Machine-learning estimates for possibly hypothetical materials (not calculations):

BeThN<sub>2</sub> (space group Pna2<sub>1</sub>), at a temperature of 300 K / ML-DFT-r2SCAN / k<sub>L</sub> (no isotope scattering): 4.3 W/(m·K)
VZn<sub>5</sub>In<sub>2</sub>Te<sub>12</sub>Au<sub>3</sub> (space group P31c) / ML-DFT-r2SCAN / isotope-pure κ<sub>ph</sub> at T = 300 K, averaged over directions (BTE, r2SCAN): 0.85 W/(m·K)
Y<sub>2</sub>ZrSbO<sub>6</sub> (space group P1), at a temperature of 300 K / ML-r2SCAN+U / k<sub>L</sub> (no isotope scattering): 3.5 W/(m·K)
LiZnGaSe3 (space group Cm), at 300 K / ML-r2SCAN+rVV10 / k<sub>L</sub> (no isotope scattering): 10.4 W/(m·K)
Hg<sub>2</sub>SnOF<sub>6</sub> (space group R-3m), at a temperature of 300 K / ML-DFT-r2SCAN / k<sub>L</sub> (no isotope scattering): 1.52 W/(m·K)
BaHg<sub>2</sub>O<sub>4</sub> (space group Fmmm), temperature: 300 / ML-DFT-r2SCAN / isotope-pure κ<sub>ph</sub> at T = 300 K, averaged over directions (BTE, r2SCAN): 3.20 W/(m·K)
Ca<sub>3</sub>PbTi<sub>4</sub>O<sub>12</sub> (space group Pm), at a temperature of 300 K / ML-r2SCAN+U / k<sub>L</sub> (no isotope scattering): 2.60 W/(m·K)
SiTe2 (space group Fmmm), at 300 K / ML-DFT-r2SCAN / k<sub>L</sub> (no isotope scattering): 0.79 W/(m·K)
CaGe(BO<sub>3</sub>)<sub>2</sub> (space group R-3) / ML-DFT-r2SCAN / isotope-pure κ<sub>ph</sub> at T = 300 K, averaged over directions (BTE, r2SCAN): 13.4 W/(m·K)
SmTiO<sub>2</sub>N (space group Pmc2<sub>1</sub>), at a temperature of 300 K / ML-DFT-r2SCAN / k<sub>L</sub> (no isotope scattering): 4.7 W/(m·K)
RbBa2Mg2F9 (space group R3m), at 300 K / ML-DFT-r2SCAN / k<sub>L</sub> (no isotope scattering): 1.63 W/(m·K)
rhombohedral In₃ErO₆ (space group R3̄), temp. 300 K / ML-DFT-r2SCAN / k<sub>L</sub> (no isotope scattering): 10.6 W/(m·K)
MoB<sub>2</sub>S<sub>4</sub> (space group R3), temperature: 300 / ML-r2SCAN+rVV10 / isotope-pure κ<sub>ph</sub> at T = 300 K, averaged over directions (BTE, r2SCAN): 81 W/(m·K)
Dy2Ti2O5S2 (space group I4/mmm), at 300 K / ML-DFT-r2SCAN / k<sub>L</sub> (no isotope scattering): 6.3 W/(m·K)
Ca<sub>2</sub>V<sub>3</sub>O<sub>8</sub> (space group C2/m) / ML-DFT-r2SCAN / isotope-pure κ<sub>ph</sub> at T = 300 K, averaged over directions (BTE, r2SCAN): 5.5 W/(m·K)
Be<sub>2</sub>SeS (space group I-42d), at a temperature of 300 K / ML-DFT-r2SCAN / k<sub>L</sub> (no isotope scattering): 68 W/(m·K)
Pb<sub>2</sub>SbF<sub>7</sub> (space group P-1), temperature: 300 / ML-DFT-r2SCAN / isotope-pure κ<sub>ph</sub> at T = 300 K, averaged over directions (BTE, r2SCAN): 0.68 W/(m·K)
SbGaO<sub>4</sub> (space group I4<sub>1</sub>/amd), at a temperature of 300 K / ML-DFT-r2SCAN / k<sub>L</sub> (no isotope scattering): 11.6 W/(m·K)
Ga<sub>12</sub>CO<sub>19</sub> (space group P-3), at a temperature of 300 K / ML-DFT-r2SCAN / k<sub>L</sub> (no isotope scattering): 4.8 W/(m·K)
SrCd<sub>2</sub>O<sub>3</sub> (space group P-3m1), at a temperature of 300 K / ML-DFT-r2SCAN / k<sub>L</sub> (no isotope scattering): 5.2 W/(m·K)
FrRbHfS<sub>4</sub> (space group P2<sub>1</sub>/m) / ML-r2SCAN+rVV10 / isotope-pure κ<sub>ph</sub> at T = 300 K, averaged over directions (BTE, r2SCAN): 0.58 W/(m·K)
RaGa<sub>4</sub>O<sub>7</sub> (space group P-4), at a temperature of 300 K / ML-DFT-r2SCAN / k<sub>L</sub> (no isotope scattering): 2.29 W/(m·K)
Sr<sub>2</sub>PbCuMn<sub>2</sub>F<sub>14</sub> (space group C2/c), at a temperature of 300 K / ML-r2SCAN+U / k<sub>L</sub> (no isotope scattering): 1.02 W/(m·K)
Ba<sub>3</sub>CeTh<sub>2</sub>P<sub>6</sub> (space group C2/m) / ML-r2SCAN+rVV10 / isotope-pure κ<sub>ph</sub> at T = 300 K, averaged over directions (BTE, r2SCAN): 5.7 W/(m·K)
Rb2Se2 (space group P63/mmc) / ML-DFT-r2SCAN / isotope-pure κ<sub>ph</sub> at T = 300 K, averaged over directions (BTE, r2SCAN): 0.65 W/(m·K)
BaGe<sub>2</sub>O<sub>5</sub> (space group C2), at a temperature of 300 K / ML-DFT-r2SCAN / k<sub>L</sub> (no isotope scattering): 3.7 W/(m·K)
NaAgSnTe2 (space group P4/nmm), at 300 K / ML-r2SCAN+rVV10 / k<sub>L</sub> (no isotope scattering): 0.65 W/(m·K)
BaMgB2O5 (space group C2), at 300 K / ML-DFT-r2SCAN / k<sub>L</sub> (no isotope scattering): 2.28 W/(m·K)
ThSn7O16 (space group P-1), at 300 K / ML-DFT-r2SCAN / k<sub>L</sub> (no isotope scattering): 12.8 W/(m·K)
CsScTe<sub>4</sub>S<sub>8</sub> (space group R-3m), at a temperature of 300 K / ML-DFT-r2SCAN / k<sub>L</sub> (no isotope scattering): 0.76 W/(m·K)
Na<sub>3</sub>Ta<sub>2</sub>SbO<sub>9</sub> (space group I4<sub>1</sub>/acd), temperature: 300 / ML-DFT-r2SCAN / isotope-pure κ<sub>ph</sub> at T = 300 K, averaged over directions (BTE, r2SCAN): 2.18 W/(m·K)
Ba<sub>2</sub>B<sub>5</sub>O<sub>9</sub>(OH) (space group P2<sub>1</sub>/c) / ML-DFT-r2SCAN / isotope-pure κ<sub>ph</sub> at T = 300 K, averaged over directions (BTE, r2SCAN): 2.07 W/(m·K)